Estimates for ideal, clean interfaces

According to ML-r2SCAN+rVV10, hcp Tl(10-10) grown on bcc Mo(110) has an ideal work of separation (W<sub>sep</sub>) of 2.18 J m⁻².

According to ML-r2SCAN+rVV10, P63/mmc ScTe(10-10) on Cmcm HfTe5(010) has an ideal work of separation (W<sub>sep</sub>) of 0.47 J m⁻².

At the ML-r2SCAN+rVV10 level, the W<sub>2</sub>C(111)/K(110) interface (remark: this method has passed no lab check, and failed one on pairs that react) shows a separation work of 1.08 J m⁻².

At the ML-r2SCAN+rVV10 level, trirutile Bi<sub>2</sub>MgO<sub>6</sub>(110) grown on cubic SiC<sub>2</sub>N<sub>4</sub>(110) shows an ideal work of separation (W<sub>sep</sub>) of 0.68 J m⁻².